Calculated results with some random noise added

approximate HSE06 run on wurtzite GaN (P63mc), nearest-neighbor pair of a Mn_Ga substitution and an Al_Ga substitution finished: position of the +1/0 level above the VBM = 0.59 eV
approximate HSE06 run on monoclinic HfO2, Sn_Hf-Cu_i pair finished: transition level above valence band (+3/+2) = 1.03 eV